Surrogate-model predictions

formula  functional  remark  result
Li(111) [Im-3m]/SrCuAs(11-20) [P63/mmc]  estimated r2SCAN+rVV10  this method failed a lab check: work of separation  work of separation (WoS) 1.26 J/m²
film of V(110) on W-terminated WC(0001)  estimated r2SCAN+rVV10  this method has passed no lab check, and failed one on pairs that react  interfacial cleavage energy 6.08 J/m²
TiGa3(001) [I4/mmm]/TiRe(111) [Pm-3m]  estimated r2SCAN+rVV10  -  work of separation (WoS) 4.52 J/m²
Cr(111) [Im-3m]/Cu(100) [Fm-3m]  estimated r2SCAN+rVV10  -  work of separation (WoS) 3.2 J/m²
Pb(100) [Fm-3m]/Ni(100) [Fm-3m]  estimated r2SCAN+rVV10  -  work of separation (WoS) 2.69 J/m²
ZnS(100) [F-43m]/CaMoO4(001) [I41/a]  estimated r2SCAN+rVV10  -  work of separation (WoS) 0.81 J/m²
Sr2NBr(10-14) [R-3m]/BaAgP(0001) [P63/mmc]  estimated r2SCAN+rVV10  -  work of separation (WoS) 0.51 J/m²
Cr(111) [Im-3m]/LaGa2(0001) [P6/mmm]  estimated r2SCAN+rVV10  -  work of separation (WoS) 3.73 J/m²
film of V(110) on C54-structured TiSi2(010)  estimated r2SCAN+rVV10  this method has passed no lab check, and failed one on pairs that react  interfacial cleavage energy 4.45 J/m²
CuS(0001) [P63/mmc]/Rb2HgO2(101) [I4/mmm]  estimated r2SCAN+rVV10  this method failed a lab check: work of separation  work of separation (WoS) 0.69 J/m²
MgAu(110) [Pm-3m]/SrZrO3(110) [Pm-3m]  estimated r2SCAN+rVV10  this method failed a lab check: work of separation  work of separation (WoS) 1.44 J/m²
Mo2B(001) [I4/mcm]/Pt(110) [Fm-3m]  estimated r2SCAN+rVV10  -  work of separation (WoS) 5.4 J/m²